Compound & Theory & Remark & Estimated E$_{Tauc}$ [eV] \\
\hline
Ta$_{0.58}$Sr$_{0.21}$Si$_{0.21}$O$_{2.08}$ glass & ML-r²SCAN with HSE06's shift & a learned potential made the glass; this method failed a lab check & 4.92 \\
boron zirconium oxynitride glass (B$_{0.6}$Zr$_{0.4}$O$_{0.6}$N$_{0.733}$) & ML-r²SCAN with HSE06's shift & a learned potential made the glass; this method failed a lab check & 3.49 \\
Hf$_{0.53}$Al$_{0.41}$Si$_{0.06}$O$_{1.79}$ glass & ML-r²SCAN with HSE06's shift & a learned potential made the glass; this method failed a lab check & 5.74 \\
Zr$_{0.76}$Te$_{0.24}$O$_x$ glass & ML-r²SCAN with HSE06's shift & a learned potential made the glass; this method failed a lab check & 4.18 \\
amorphous Ir90Sr10 oxide & ML-r²SCAN with HSE06's shift & a learned potential made the glass; this method failed a lab check & 3.56 \\
amorphous Te68Sn27Ti5 oxide & ML-r²SCAN with HSE06's shift & a learned potential made the glass; this method failed a lab check & 3.53 \\
a-As₄₃Si₂₃Te₂₃Ga₁₁ & ML-r²SCAN with HSE06's shift & a learned potential made the glass; this method failed a lab check & 0.98 \\
amorphous Lu55Hf39Al6 oxide & ML-r²SCAN with HSE06's shift & a learned potential made the glass; this method failed a lab check & 5.44 \\
Ge$_{0.45}$Ba$_{0.31}$Al$_{0.24}$O$_{1.57}$ glass & ML-r²SCAN with HSE06's shift & a learned potential made the glass; this method failed a lab check & 4.80 \\
amorphous Ni40Sr34Y26 oxide & ML-r²SCAN with HSE06's shift & a learned potential made the glass; this method failed a lab check & 4.06 \\
amorphous Hf62Zn38 oxide & ML-r²SCAN with HSE06's shift & a learned potential made the glass; this method failed a lab check & 4.80 \\
Te$_{0.57}$Ti$_{0.25}$Lu$_{0.18}$O$_{1.91}$ glass & ML-r²SCAN with HSE06's shift & a learned potential made the glass; this method failed a lab check & 3.72 \\
W$_{0.88}$Ta$_{0.12}$O$_{2.94}$ glass & ML-r²SCAN with HSE06's shift & a learned potential made the glass; this method failed a lab check & 3.94 \\
amorphous N65Al25Pb10 oxide & ML-r²SCAN with HSE06's shift & a learned potential made the glass; this method failed a lab check & 4.50 \\
amorphous Hf52Ge29Zr19 oxide & ML-r²SCAN with HSE06's shift & a learned potential made the glass; this method failed a lab check & 5.27 \\
S$_{0.43}$Ge$_{0.25}$Lu$_{0.18}$Sb$_{0.14}$ glass & ML-r²SCAN with HSE06's shift & a learned potential made the glass; this method failed a lab check & 1.24 \\
Nb$_{0.54}$Na$_{0.3}$B$_{0.16}$O$_{1.74}$ glass & ML-r²SCAN with HSE06's shift & a learned potential made the glass; this method failed a lab check & 4.33 \\
S$_{0.52}$In$_{0.48}$ glass & ML-r²SCAN with HSE06's shift & a learned potential made the glass; this method failed a lab check & 1.09 \\
amorphous Hf49Ta34Al17 oxide & ML-r²SCAN with HSE06's shift & a learned potential made the glass; this method failed a lab check & 4.93 \\
Te$_{0.33}$Sb$_{0.28}$Se$_{0.2}$Ca$_{0.19}$ glass & ML-r²SCAN with HSE06's shift & a learned potential made the glass; this method failed a lab check & 1.21 \\
zirconium boron oxynitride glass (Zr$_{0.89}$B$_{0.11}$O$_{1.228}$N$_{0.478}$) & ML-r²SCAN with HSE06's shift & a learned potential made the glass; this method failed a lab check & 3.49 \\
amorphous Ti51Y26In23 oxide & ML-r²SCAN with HSE06's shift & a learned potential made the glass; this method failed a lab check & 4.21 \\
amorphous Si97Mg3 oxide & ML-r²SCAN with HSE06's shift & a learned potential made the glass; this method failed a lab check & 7.75 \\
Hf$_{0.54}$Sr$_{0.41}$Sc$_{0.05}$O$_{1.56}$ glass & ML-r²SCAN with HSE06's shift & a learned potential made the glass; this method failed a lab check & 5.41 \\
Al$_{0.73}$Y$_{0.22}$Zr$_{0.05}$O$_{1.53}$ glass & ML-r²SCAN with HSE06's shift & a learned potential made the glass; this method failed a lab check & 5.77 \\
S$_{0.34}$Te$_{0.28}$Ge$_{0.25}$Se$_{0.13}$ glass & ML-r²SCAN with HSE06's shift & a learned potential made the glass; this method failed a lab check & 1.18 \\
Sr$_{0.53}$Hf$_{0.29}$Ti$_{0.1}$Zr$_{0.08}$O$_{1.47}$ glass & ML-r²SCAN with HSE06's shift & a learned potential made the glass; this method failed a lab check & 4.80 \\
amorphous Ge46Sb35Hf19 & ML-r²SCAN with HSE06's shift & a learned potential made the glass; this method failed a lab check & 0.86 \\
Se$_{0.92}$Si$_{0.08}$ glass & ML-r²SCAN with HSE06's shift & a learned potential made the glass; this method failed a lab check & 1.54 \\
amorphous Zr52Fe33Y15 oxide & ML-r²SCAN with HSE06's shift & a learned potential made the glass; this method failed a lab check & 4.35 \\
amorphous Ge67Al20K13 oxide & ML-r²SCAN with HSE06's shift & a learned potential made the glass; this method failed a lab check & 4.56 \\
amorphous Si61Y22C17 oxide & ML-r²SCAN with HSE06's shift & a learned potential made the glass; this method failed a lab check & 6.51 \\